Estimates, from a fitted model

The reference value for the ML-estimated static dielectric constant of P-421m Ba1.92SrLa0.04Ce0.04Ge1.84Ru0.16O7 is 7.9.
The reference value for the ML-estimated static dielectric constant of Pr2MnFeO6 is 21.1.